Estimated by a model fitted to DFT

compound  symmetry  system  method  remark  result
α-Al2O3  -  interstitial H in the first coordination shell of a single Fe atom replacing Al  estimated HSE06  -  reaction energy gain for Fe_Al(-1) + H_i(-1) → Fe_Al–H_i(-2) 0.37 eV
HfO2  Pca21  vacancy of O next to interstitial Hf  ML-predicted HSE06  shallow levels aren't counted  (-1/-2) level measured from the valence band maximum 5.15 eV
β-Si3N4  -  Mn atom occupying a Si site next to a missing Si atom  ML-HSE06  shallow levels aren't counted  ε(-3/-4) referenced to the valence band edge 3.65 eV
zinc-blende AlAs  F-43m  nearest-neighbour pair of Zn on the Al sublattice and F on the As sublattice  surrogate HSE06  -  binding energy of the neutral pair 1.86 eV